| Formula | Theory | Interface energy [J/m²] |
|---|---|---|
| Er5Si3 contact on Ga2AsSb (001) | ML-r²SCAN | -0.75 |
| HfW2 contact on InGaP2 (110) | ML-r²SCAN | 0.22 |
| Ni3Sb contact on c-BN (001) | ML-r²SCAN | 4.40 |
| Ta contact on GaP (100) | ML-r²SCAN | -0.14 |
| CuAl2 on SiGe(110) | ML-r²SCAN | 1.00 |
| Nb3Sb contact on InP (100) | ML-r²SCAN | 0.17 |
| W2B contact on ZnO (0001) | ML-r²SCAN | 1.29 |
| Au5Sn contact on InAlP2 (110) | ML-r²SCAN | 0.32 |
| AuCu3 contact on SiGe (110) | ML-r²SCAN | 0.81 |
| Fe3Si contact on GaN (0001) | ML-r²SCAN | 2.53 |
| TiCr2 contact on CdS (10-10) | ML-r²SCAN | 0.01 |
| Ta2C contact on AlGaSb2 (001) | ML-r²SCAN | 1.42 |
| Pt2Si contact on α-Ga2O3 (0001) | ML-r²SCAN | 0.42 |
| Ru2B3 contact on ZnO (0001) | ML-r²SCAN | 0.27 |
| LaNi3 contact on GaN (0001) | ML-r²SCAN | 0.74 |
| Au2Ga contact on AlN (000-1) | ML-r²SCAN | 1.32 |
| HfB2 contact on InGaP2 (001) | ML-r²SCAN | 1.45 |
| V3Sn contact on In2AsP (110) | ML-r²SCAN | 0.47 |
| Zn contact on β-Ga2O3 (100) | ML-r²SCAN | 0.92 |
| RuAl contact on AlN (000-1) | ML-r²SCAN | 2.61 |
| Mg2Cu contact on diamond (110) | ML-r²SCAN | 3.87 |
| Nb3Ir contact on GaP (110) | ML-r²SCAN | 0.80 |
| Zr3Cu4Si2 contact on GaAs (100) | ML-r²SCAN | 0.27 |
| TiPt8 contact on c-BN (110) | ML-r²SCAN | 3.48 |